# Surrogate-model predictions for real and hypothetical materials (not calculations)

When the Au(100)/ML GeS contact is calculated with ML-r2SCAN+rVV10 with HSE06 band edges (remark: this method failed a lab check), the φBn is 1.09 eV.
We ran ML-r2SCAN+rVV10 with HSE06 band edges on monolayer SnS on Ir(111) (remark: this method failed a lab check) and found that its φBn is 0.96 eV.